Rough figures, taken from calculations and perturbed at random

At the approximate HSE06 level, substitutional strontium on the hafnium sublattice paired with a V_O vacancy in HfO2 in Pca21 shows a -2/-4 thermodynamic level (from VBM) of 6.14 eV.